Rough figures, taken from calculations and perturbed at random

monoclinic HfO2 (P21/c), Lu_Hf-Si_Hf complex by approximate HSE06 (remark: some electrons of Lu_Hf–Si_Hf(-2) may be the host's own) → depth of the -1/-2 level below the CBM 0.25 eV